We used a machine-learned model to estimate what the named method would give for every value below; these are not calculations or measurements. Some random noise has been added.

The entry for one Co atom in an interstitial position attached to a cluster of three Sn substituted next to a vacancy in Ge records the estimated HSE trap binding energy (last interstitial only, all species neutral, positive if trapped) as 2.4 eV.
Entry for a molybdenum–hydrogen defect pair (Mo_i–H_Ge) in diamond-cubic Ge (Fd-3m): estimated HSE pair binding energy (neutral pair from neutral constituents, positive means attraction) = about 1.95 eV.
Turning to F_Ge-Zn_Ge in zinc-blende Si0.5Ge0.5 (ordered mixed crystal), the estimated HSE E_b (neutral pair from neutral constituents, positive if bound) amounts to 1.18 eV.
The short answer is that the estimated HSE association energy (neutral pair from neutral constituents, > 0 is attractive) for the strontium-chromium pair (Sr_Ge–Cr_Ge) in diamond-cubic germanium is about 2.0 eV.
The estimated HSE Eb for neutral defects (energy cost of separating the pair) for a pair made of a Zn-for-Si substitution and a Cr-for-Ge substitution in zincblende Si0.5Ge0.5 (ordered alloy) is 0.3 eV.
For the complex binding energy (positive means attraction) for neutral defects for the complex formed by a substitutional Li dopant and a substitutional Nb dopant (Li<sub>Ge</sub>–Nb<sub>Ge</sub>) in α-Ge, the estimated HSE value is 2.03 eV.
The table lists the estimated HSE attachment energy (one extra neutral interstitial joining a neutral cluster, positive if bound) for the O_i defect held at a cluster of three Bi substituted next to a vacancy in diamond cubic silicon as 1.4 eV.
What does estimated HSE give for the sequential binding energy (energy with which the preformed neutral cluster holds one further neutral interstitial) of the defect in diamond-cubic Ge (Fd-3m) made by adding an extra Pt atom between lattice sites to the vacancy-centred Ga3V cluster? 3.75 eV.
The short answer is that the estimated HSE complex binding energy (isolated defects minus complex) for neutral defects for the Ga_Ge–Cᵢ center in zinc-blende Si₀.₅Ge₀.₅ (long-range-ordered alloy) is 1.23 eV.
